1. molybdenum(110) bonded to diplatinum silicide (100): ML-r2SCAN+rVV10 (remark: this method failed a lab check) ideal work of separation (W_sep) 4.2 J/m2
2. tantalum(110) bonded to magnesium tungstate (010): ML-r2SCAN+rVV10 (remark: this method failed a lab check) ideal work of separation (W_sep) 1.6 J/m2
3. silver(111) bonded to zinc tungstate (010): ML-r2SCAN+rVV10 (remark: this method failed a lab check) ideal work of separation (W_sep) 0.7 J/m2
4. Pt3Sn(111) bonded to tungsten carbide-structured tantalum nitride (10−10): ML-r2SCAN+rVV10 (remark: this method failed a lab check) ideal work of separation (W_sep) 1.9 J/m2
5. rhodium(001) bonded to β-gallia-structured alumina(100): ML-r2SCAN+rVV10 (remark: this method failed a lab check) ideal work of separation (W_sep) 0.9 J/m2
6. cobalt aluminide (110) bonded to Hf-terminated strontium hafnate (101): ML-r2SCAN+rVV10 (remark: this method failed a lab check) ideal work of separation (W_sep) 1.6 J/m2
7. cobalt(0001) bonded to tungsten disilicide (101): ML-r2SCAN+rVV10 (remark: this method failed a lab check) ideal work of separation (W_sep) 4.0 J/m2
8. AgMg(110) on Sc2Si2O7(110) (thortveitite structure): ML-r2SCAN+rVV10 (remark: this method failed a lab check) ideal work of separation (W_sep) 0.8 J/m2